# Output of a DFT surrogate for possibly hypothetical materials

1. monolayer α-In2Se3 (tetrahedral In down) on 1T-TaS2: ML-r2SCAN+rVV10 unrelaxed work of separation W_sep 0.25 J m-2
2. zincblende YN, Si on the N site (Si_N): ML-HSE06 (remark: further charges may be stable) donor level (1+/0) above Ev 1.43 eV
3. ML ZrS3 in contact with Td-WTe2: ML-r2SCAN+rVV10 with HSE06 band edges (remark: this method failed a lab check) Schottky barrier height for electrons 0.20 eV
4. Pnma MoGe2(101) on Pca21 ZrO2(100): ML-r2SCAN+rVV10 with HSE06 band edges (remark: this method failed a lab check) Schottky barrier height for electrons 1.42 eV